The numbers that follow are not calculations or measurements: all are machine-learned estimates of what the specified method would give. Some random noise has been added.

The segregation energy for W at an interstitial site at the buried interface of TiCu-covered Ge(001) (remark: an idealized interface), according to surrogate DFT-r2SCAN, is -4.26 eV.
Result for an overlayer of Au(111) on PdSi(111) (MnP type) with Cr at an areal density of 13.5 nm^-2 at the buried interface (remark: not checked against measurements), surrogate DFT-r2SCAN level, work of separation after relaxation: about 2.54 J/m2.
The table lists the surrogate DFT-HSE06 association energy for neutral pair from neutral constituents (positive = bound) for a nearest-neighbor C(i)–F(As) pair in CuAu-I ordered In0.5Ga0.5As (P-4m2, No. 115, chemically ordered alloy) as 2.1 eV.
The surrogate DFT-HSE06 result for the binding energy (positive if they attract) (between neutral defects) of the complex formed by Ta at the Al position and a Zn interstitial (Ta_Al–Zn_i) in B3 AlAs is 0.88 eV.
For a system consisting of a vacancy of O next to interstitial Mo in rhombohedral LaAlO3 (R-3c), the surrogate DFT-HSE06 pair binding energy (positive = bound) for neutral pair from neutral constituents is 2.76 eV.
Surrogate DFT-HSE06 puts the binding energy of the complex for neutral pair from neutral constituents (energy cost of separating the pair) for C on Ge's site next to interstitial Mn in diamond-cubic Ge (Fd-3m) at 1.66 eV.
Estimated segregation energy (energy change on moving the dopant from inside the semiconductor to its most stable interface site) for the Ni3Sn4 (relaxed from COD 2106093)/Si(001) interface with a single B interstitial (remark: an idealized interface) (surrogate DFT-r2SCAN): -2.8 eV.
The surrogate DFT-HSE06 result for the pairing energy (neutral pair from neutral constituents, > 0 is attractive) of interstitial Co next to interstitial Nb in zinc-blende CdTe (F-43m) is 2.4 eV.
Estimated segregation energy (minimum dopant energy over interface sites minus its energy within the semiconductor) for an interstitial Mn atom at the interface that SiGe(001) forms with LaSi2 (ThSi2 type) (remark: an idealized interface) (surrogate DFT-r2SCAN): -1.9 eV.
The value we adopt for the surrogate DFT-r2SCAN segregation energy of a single Ni interstitial at the boundary between Si(001) and a film of PdAs2 (remark: an idealized interface) is about -1.3 eV.
In the case of Ni on Ge's site next to interstitial Ti in diamond-cubic Ge (Fd-3m), the binding energy E$_b$ (neutral defects, isolated defects minus complex) from surrogate DFT-HSE06 is 2.6 eV.
With exchange and correlation described by surrogate DFT-HSE06, the pairing energy for neutral pair from neutral constituents (positive means attraction) for the Hf-Li pair (Hf<sub>i</sub>–Li<sub>i</sub>) in α-Ge is 0.6 eV.
Using surrogate DFT-HSE06, we find that the binding energy (neutral pair relative to its separate neutral parts, positive if bound) for the H adatom adjacent to substitutional Zn on the W site in WS2 monolayer is about 2.5 eV.
Within the surrogate DFT-HSE06 approximation, the pairing energy (positive = bound) for neutral defects for the (F_O + Zr_i) complex in monoclinic zirconium(IV) oxide takes the value -0.3 eV.
We report the surrogate DFT-HSE06 E<sub>b</sub> for neutral pair from neutral constituents (energy cost of separating the pair) for the scandium-rhenium pair (Sc<sub>Ce</sub>–Re<sub>Ce</sub>) in ceria (ceric oxide) as 1.1 eV.
